Calculated results with some random noise added

| Compound | Symmetry | Case | Functional | Remark | Result |
|---|---|---|---|---|---|
| monoclinic Ga2O3 | - | complex of a Fe atom occupying a Ga site and an extra, interstitial Li atom | approximate HSE06 | - | binding energy (positive if they attract) (Fe_Ga(+1) + Li_i(+1) → Fe_Ga–Li_i(+2)) -0.72 eV |
| bulk 2H-WSe2 | - | nearest-neighbor pair of interstitial hydrogen and a Ta_W substitution | approximate HSE06 | - | charge-neutral pair binding energy 2.3 eV |
| wurtzite GaN | P63mc | interstitial Li as a nearest neighbour of one Cd atom in place of a host Ga atom | approximate HSE06 | - | +1/0 level relative to the VBM -0.02 eV |
| 2H-MoS2 | P63/mmc | O on the S site paired with a missing Mo atom | approximate HSE06 | - | binding energy in the neutral charge state 0.47 eV |
| monoclinic ZrO2 | - | complex of Ca at a Zr site and Y on the Zr site | approximate HSE06 | - | charge-conserving binding energy for Ca_Zr(-2) + Y_Zr(-1) → Ca_Zr–Y_Zr(-3) -0.28 eV |
| Si-I | - | nearest-neighbour configuration of a single Si vacancy and the Ge-on-Si substitution | approximate HSE06 | - | ε(0/-1) above the valence band maximum 0.3 eV |
| SiO2 | P3221 | K migration by the interstitial mechanism, α-quartz, charge +1 | approximate HSE06 | - | migration energy (along [0 0 1]) 0.55 eV |
| α-Al2O3 | - | substitutional N on the O site next to the Zr_Al substitutional defect | approximate HSE06 | - | E_C − ε(-1/-2) -0.08 eV |
| 4H-SiC | - | vanadium substituting for silicon complexed with boron substituting for carbon | approximate HSE06 | - | binding energy (positive if they attract) (B_C(-1) + vanadium_Si(+1) → B_C–vanadium_Si(0)) 1.03 eV |
| polar orthorhombic HfO2 | Pca21 | C_O-V_O pair | approximate HSE06 | - | -2/-4 level, VBM-referenced 5.62 eV |
| C | Fd-3m | P substituting for C as a nearest neighbour of a single Be atom replacing C | approximate HSE06 | - | binding energy (positive if they attract) (Be_C(0) + P_C(+1) → Be_C–P_C(+1)) 1.77 eV |
| bixbyite In2O3 | Ia-3 | N substituting for O and a single Zr atom replacing In side by side | approximate HSE06 | N_O–Zr_In(+3) has rearranged away from the named sites | position of the +3/+2 level above the VBM 0.67 eV |
| wurtzite BeO | P63mc | F substituting for O paired with a H interstitial | approximate HSE06 | some electrons of F_O–H_i(-4) may be the host's own; F_O–H_i(-4) may not be converged; some electrons of F_O(-3) may be the host's own | stabilization energy of the pair in F_O(-3) + H_i(-1) → F_O–H_i(-4) -0.21 eV |
| HfZrO4 | Pc | one F atom in place of a host O atom with Y substituting for Zr as its nearest neighbour, an ordered alloy | approximate HSE06 | - | energy gain upon F_O(+1) + Y_Zr(0) → F_O–Y_Zr(+1) 0.28 eV |
| zinc-blende CdTe | - | P_Te substitution next to P on the Te site | approximate HSE06 | - | binding energy at E_F = the conduction band's bottom -0.41 eV |
| sinoite (Si2N2O) | - | nitrogen substituting for oxygen beside boron replacing a silicon atom | approximate HSE06 | - | stabilization energy of the pair in B_Si(-1) + N_O(-1) → B_Si–N_O(-2) -0.81 eV |